Learned estimates of DFT results (not calculations).

| formula | space group | case | method | remark | result |
|---|---|---|---|---|---|
| Rb₃Li₃Zr₃Al₂S₁₂ | P2₁/m | - | ML-r²SCAN | - | electron band mass 1.16 m₀ |
| ZrAl₆In₅ | Immm | - | ML-r²SCAN | - | predicted E_gap 0.00 eV |
| CaYb₃InF₁₂ | P-3m1 | - | ML-PBEsol+U | without LO-TO splitting | top zone-centre optical mode 451 cm^-1 |
| InGaAs (In content 25%)–In₀.₃₇₅Al₀.₅Ga₀.₁₂₅P heterointerface, coherently strained to (001)-oriented GaAs | - | - | ML-HSE06 + spin-orbit coupling | this method failed a lab check | Ec(second layer) - Ec(first layer) 0.34 eV |
| ZrPt10Cu18Zn3 | P4/mmm | (102) surface | ML-r²SCAN | - | DFT-r2SCAN CO adsorption energy -1.81 eV |
| Ba2ZrZn2Fe5Ge2 | C2/m | - | ML-r²SCAN | - | bulk modulus 57 GPa |
| Hf₂TiN | R-3m | (01-15) surface plane | ML-r²SCAN | - | work function 3.81 eV |
| a-Sb₄₉Se₃₁Si₂₀ | - | - | ML-r2SCAN+rVV10 | a learned potential made the glass | Young's modulus of elasticity 26.9 GPa |
| SrNb₃₁N₃₂ | Pm-3m | - | ML-r²SCAN | - | Drude plasma energy ħΩ_p 6.30 eV |
| AcTiGe₃ | P6₃/mmc | - | ML-PBEsol | - | bulk modulus 94 GPa |
| FeSeF₇ | Cmc2₁ | - | ML-r2SCAN+U and HSE06 | - | static dielectric constant κ 7.3 |
| Zn0.6875Cd0.3125Se/MgS on Zn0.625Cd0.375Se(001) | - | - | ML-HSE06 + spin-orbit coupling | this method failed a lab check | Ec(second layer) - Ec(first layer) 0.98 eV |
| Gd₄Mn₁₅Al₈VIn₂₀ | P4/mmm | - | ML-r²SCAN | - | ΔHf -0.23 eV/atom |
| Mg2Y on AlGaN2(000-1) | - | - | ML-r2SCAN with HSE06 band edges | this method failed a lab check | Schottky barrier height for electrons 1.64 eV |
| Ac₂Nd₂Ti₅O₁₆ | I-4 | - | ML-HSE06 | - | electronic dielectric constant 4.88 |
| Mg4Au3Sn | R-3m | - | ML-r²SCAN | - | ΔHf -0.46 eV/atom |
| cubic zinc peroxide | - | bromine incorporated on the oxygen sublattice (BrO) | ML-HSE06 | further charges may be stable | acceptor ionization energy (0/−) 1.79 eV |
| BaCuO₃ | Pm-3m | neutral vacant barium site (VBa), Ba-rich growth conditions | ML-r²SCAN | - | defect formation energy 9.05 eV |
| SmCo4Sn6Bi4Au2 | R-3m | - | ML-r2SCAN+rVV10 | 4f levels left out | predicted E_gap 0.00 eV |
| CuGaGeS4 | P-1 | - | ML-r2SCANh | - | static dielectric constant κ 8.3 |
| Pd₂Pt₈Zn | C2/m | (100) surface plane | ML-r²SCAN | - | work function 5.20 eV |
| SnTe₄O₁₀ | C2 | - | ML-r2SCAN+U | - | hole effective mass mp* 4.1 m₀ |
| Cu₂AlBSe₄ | I-4 | (103) surface plane | ML-r²SCAN | - | valence band maximum below the vacuum level 5.21 eV |
| rhombohedral MoB₂(10-11)/face-centered cubic Ag(100) stack | - | - | ML-r2SCAN+rVV10 | this method failed a lab check | ideal work of separation (W_sep) 2.63 J/m² |
| Sr3Y(BO3)3 | R-3 | (11-20) surface | an ML model of the study of adsorption in HSE06 (starting from r2SCAN's structures) | - | Ead of F using HSE06 0.38 eV |
| LaPdCuSn₂ | P4/nmm | - | ML-r²SCAN | - | Drude plasma energy ħΩ_p 4.88 eV |
| interface between Mg₅Ga₂ and β-Ga₂O₃(-201) | - | - | ML-r2SCAN with HSE06 band edges | this method failed a lab check | Schottky barrier height for electrons -0.25 eV |
| TaC on GaN(10-10) | - | - | ML-r2SCAN with HSE06 band edges | this method failed a lab check | Schottky barrier height for electrons 0.54 eV |
| Pd₃AuN | Pm-3m | - | ML-PBEsol | - | resistivity ρ at 300 K 33.5 micro-ohm cm |
| Y2HfAu | P21/m | - | ML-r²SCAN | - | shear modulus of elasticity 28.1 GPa |
| interface between Nb₃Ge and InGaP₂(001) | - | - | ML-r2SCAN with HSE06 band edges | this method failed a lab check | Schottky barrier height for electrons 0.80 eV |
| IrGeSe₄ | R32 | - | ML-HSE06 | - | predicted E_gap 0.00 eV |